Rough figures, taken from calculations and perturbed at random

- HfSiO$_{4}$ (hafnium orthosilicate) in I4$_{1}$/amd, interstitial H neighboring Ti incorporated on the Hf sublattice: approximate HSE06 hybrid DFT E$_{b}$ (($\mathrm{Ti_{Hf}}$-$\mathrm{H_{i}}$)$^{0}$ formed from $\mathrm{Ti_{Hf}}^{-1}$ + $\mathrm{H_{i}}^{+1}$, energy released on pairing) 0.45 eV
- GaAs (gallium(III) arsenide), Ga antisite on the As site neighboring an As antisite on the Ga site: approximate HSE06 hybrid DFT E$_{b}$ (neutral pair from neutral constituents, energy released on pairing) 2.62 eV
- monoclinic hafnia in P2$_{1}$/c, Y incorporated on the Hf sublattice neighboring Mg incorporated on the Hf sublattice: approximate HSE06 hybrid DFT E$_{b}$ (($\mathrm{Mg_{Hf}}$-$\mathrm{Y_{Hf}}$)$^{-3}$ formed from $\mathrm{Mg_{Hf}}^{-2}$ + $\mathrm{Y_{Hf}}^{-1}$, energy released on pairing) 0.19 eV
- 4H-silicon carbide, interstitial O neighboring Mg incorporated on the Si sublattice: approximate HSE06 hybrid DFT E$_{b}$ (neutral pair from neutral constituents, energy released on pairing) 2.56 eV